# Estimates from a network trained on simulations for materials that may not exist (not simulated directly)

With ML-r2SCAN, we obtain for tetragonal GaLi2O7Ta2 (I-4m2, No. 119) a reflectance dip wavelength of 612 nm.
Calculations on tetragonal Mn3Pt (P4/nmm, No. 129) with ML-r2SCAN yield a reflectance dip wavelength of 544 nm.
With ML-r2SCAN, we obtain for trigonal AgLa2Pd4Si3 (P3, No. 143) a reflectance dip wavelength of 502 nm.
With ML-r2SCAN, we obtain for trigonal Au2CMo4N (P-3m1, No. 164) a reflectance dip wavelength of 498 nm.